Learned estimates of DFT results for materials that may not exist

We ran ML-r2SCAN+rVV10 on MgGa2Se4 in R-3m (at 300 K) and found that its isotopically pure lattice thermal conductivity is 9.2 W/(m K).
We ran ML-r2SCAN with HSE06's shift on amorphous Si26Ga19Se55 (remark: a learned potential made the glass; this method failed a lab check) and found that its estimated Tauc gap is 1.86 eV.
We ran an ML model of a learned potential on amorphous Ti40Si25La21Ta14 oxide and found that its density is 4.84 g/cm³.
We ran ML-r2SCAN+U on Na$_{2}$CoAlSi$_{4}$O$_{12}$(001) in C2 and found that its surface energy is 1.47 J/m².
When the Hf$_{3}$AlN(021) (Cmcm)/CaSnO$_{3}$(100) (Pnma) interface, lattice match 3 is calculated with ML-r2SCAN+rVV10 with HSE06 band edges (remark: this method failed a lab check), the electron barrier is -0.17 eV.
We ran ML-r2SCAN on ZrSc$_{5}$GePtN in C2/m and found that its plasma frequency is 2.03 eV.
We ran ML-r2SCAN on Sr$_{5}$Zn$_{2}$(110) in C2/c and found that its surface energy is 0.46 J/m².
When the point defect La$_\text{Ca}$ in calcium indate in Fd-3m is calculated with ML-HSE06 (remark: further charges may be stable), the transition level above valence band (+1/0) is 3.58 eV.
When Mg$_{2}$VC$_{5}$(01-12) in R-3m is calculated with ML-r2SCAN, the adsorption energy of H by r2SCAN is -0.38 eV.
We ran ML-r2SCAN on Sc$_{3}$Rh$_{3}$Ge$_{2}$Si in R3m and found that its estimated band gap is 0.00 eV.
When the CdP$_{2}$(100) (Pna2$_{1}$)/BaSnO$_{3}$(110) (Pm-3m) heterointerface is calculated with ML-r2SCAN+rVV10 with HSE06 band edges, the valence offset (film less substrate) is 2.42 eV.
When a-HfO$_{2}$-MgO-SrO-Al$_{2}$O$_{3}$ (14.4 mol% MgO, 14.4 mol% SrO and 2.6 mol% Al$_{2}$O$_{3}$, balance HfO$_{2}$) is calculated with ML-r2SCAN (remark: a learned potential made the glass), the static dielectric constant is 16.5.